- Ag(111) on Ga2O3(0001) (corundum structure): ML-r²SCAN+rVV10 (remark: this method failed a lab check) contact angle 100 °
- Ga7Mg12Sr2 [P-3, trigonal]: ML-DFT-r2SCAN cohesive energy 2.33 eV atom⁻¹
- SrTa2P2 [I4/mmm]: ML-DFT-r2SCAN stiffness coefficient c12 98 GPa
- YScS3 [Pnma], at 300 K: ML-DFT-r2SCAN median mean free path of heat carriers 9.9 nm
- amorphous Si60Zr40 oxynitride with 20% N: ML-r²SCAN+rVV10 (remark: a learned potential made the glass) mean cation coordination number 4.77
- K4SeBr2 [I4/mmm]: ML-r²SCAN+rVV10 hole effective mass in the ab plane 2.43 m_e
- C54-type TiSi2(001) with a Ba(110) overlayer: ML-r²SCAN+rVV10 interface distance d_int 2.64 Å
- Na2CsSb [Fm-3m, cubic], at 300 K: ML-r²SCAN+rVV10 κ_ph with boundary scattering for 100 nm grains 0.83 W m⁻¹ K⁻¹